Estimates, from a fitted model

For each compound: ML-estimated bandgap [electron volts]; ML-estimated enthalpy of formation [eV per atom]
N2H8SeCl6 3.3, -0.41
In0.06Ga0.94P (indium gallium phosphide) 2.2, -0.50
H3Li0.75MgNa0.25 4.8, -0.31
BaAg2SnS2O2 2.0, -1.28
In0.9Bi0.1Ag1.75Sb5.75Se11 0.9, -0.27
SmCoAl5O10 (samarium cobalt aluminum oxide) 3.7, -3.28
In0.1Ga0.9As (indium gallium arsenide) 1.3, -0.39
RbCu0.1Mn0.9F3 (rubidium copper manganese fluoride) 5.0, -2.96
Sn0.85In0.15Se0.87S0.1I0.03 0.9, -0.45
TlBr0.95O0.05 2.7, -0.87
Rb3Dy(AsS4)2 2.3, -1.07
SmAgSe2 (samarium silver selenide) 1.6, -1.38
Li2MnO8Sn3 [Fd-3m] 2.7, -2.07
In0.1Au0.9As3N3Br3Cl6 2.1, -0.28
Pb2H3Te2Cl5 2.5, -0.71
CaTi2(PO5)2 3.3, -3.03